Estimates, from a fitted model

Each compound, then its ML-estimated Debye temperature θ_D [K]
ZnSi, 410
Pd3BaO6, 350
NdNiGa4, 320
AlDyCu, 310
Rh3Ba4O10 [Pbam], 310
Au0.97Ru0.03, 160
NiBiCa [P63/mmc], 210
Pd5Fe3, 330
PrGe3Rh, 300
Re0.5Ru0.5, 470
CaCl2Ni4O12Te4, 320
Sr5Si2As6, 260
Zr4Mn2S, 320
YGe2Sn, 260
Rh3Pr5Sn2 [I213], 190
Ir4LaP12, 440